Estimates for ideal, clean interfaces

According to ML-estimated r²SCAN+rVV10, a Ba2ZnN2 (101)/SrF2 (111) stack has an ideal work of separation of 0.31 J m-2.
According to ML-estimated r²SCAN+rVV10, an YB6 (110)/Au (111) stack has an ideal work of separation of 2.13 J m-2.
At the ML-estimated r²SCAN+rVV10 level, a Be (0001) coating on HfSi (210) (remark: this method has passed no lab check, and failed one on pairs that react) shows an ideal work of separation of 2.8 J m-2.
According to ML-estimated r²SCAN+rVV10, a SrRuO3 (010)/cubic La (100) stack has an ideal work of separation of 5.26 J m-2.
According to ML-estimated r²SCAN+rVV10, an orthorhombic SrZrO3 (010)/Pb2OClF (010) stack has an ideal work of separation of 0.53 J m-2.
According to ML-estimated r²SCAN+rVV10, R-3c Cr2O3(0001) on Fm-3m NaBr(100) has an ideal work of separation of 0.8 J m-2.
At the ML-estimated r²SCAN+rVV10 level, a RuB2 (100)/NiAl (110) stack shows an ideal work of separation of 3.67 J m-2.
According to ML-estimated r²SCAN+rVV10, Imm2 SrSi6N8(100) on I-42d CuInS2(101) has an ideal work of separation of 1.52 J m-2.
At the ML-estimated r²SCAN+rVV10 level, an Ir2Si (100)/MnIr (112) stack shows an ideal work of separation of 4.67 J m-2.
According to ML-estimated r²SCAN+rVV10, a WC (10-10)/LaLuO3 (001) stack (remark: this method failed a lab check: work of separation) has an ideal work of separation of 1.75 J m-2.
At the ML-estimated r²SCAN+rVV10 level, a Ti2GaC (0001)/Ge (111) stack (remark: this method failed a lab check: work of separation) shows an ideal work of separation of 3.4 J m-2.
According to ML-estimated r²SCAN+rVV10, a tetragonal YSi2 (103)/AuSn4 (001) stack has an ideal work of separation of 1.06 J m-2.
According to ML-estimated r²SCAN+rVV10, a Cr3C2 (001)/ZrRh3 (110) stack has an ideal work of separation of 4.71 J m-2.
According to ML-estimated r²SCAN+rVV10, a Ga (010) coating on Mo2N (101) (remark: this method has passed no lab check, and failed one on pairs that react) has an ideal work of separation of 2.7 J m-2.
At the ML-estimated r²SCAN+rVV10 level, a TmIn3 (110)/Ga2AsP (100) [zincblende (110)] stack (remark: this method failed a lab check: work of separation) shows an ideal work of separation of 1.43 J m-2.
According to ML-estimated r²SCAN+rVV10, Pm-3m NdZn(100) on I4/mmm TiGa3(001) has an ideal work of separation of 2.97 J m-2.
At the ML-estimated r²SCAN+rVV10 level, Fm-3m PtIn2(110) on P63/mmc Lu(0001) shows an ideal work of separation of 2.86 J m-2.
According to ML-estimated r²SCAN+rVV10, a Si (100)/NaAlF4 (010) stack has an ideal work of separation of 0.19 J m-2.
At the ML-estimated r²SCAN+rVV10 level, P6222 NbSi2(10-11) on P-1 CaGe2O5(010) (remark: this method failed a lab check: work of separation) shows an ideal work of separation of 0.98 J m-2.
At the ML-estimated r²SCAN+rVV10 level, Pm-3m TiRu(110) on F-43m BN(110) (remark: this method failed a lab check: work of separation) shows an ideal work of separation of 3.26 J m-2.
At the ML-estimated r²SCAN+rVV10 level, a CoSi2 (111)/Bi4O7 (010) stack (remark: this method failed a lab check: work of separation) shows an ideal work of separation of 1.86 J m-2.
At the ML-estimated r²SCAN+rVV10 level, a monoclinic MoTe2 (001)/Ho (10-11) stack shows an ideal work of separation of 1.91 J m-2.
At the ML-estimated r²SCAN+rVV10 level, a TiRu (111)/YCo5 (0001) stack shows an ideal work of separation of 4.27 J m-2.
At the ML-estimated r²SCAN+rVV10 level, a LaNi2 (100)/RuO2 (110) stack shows an ideal work of separation of 3.81 J m-2.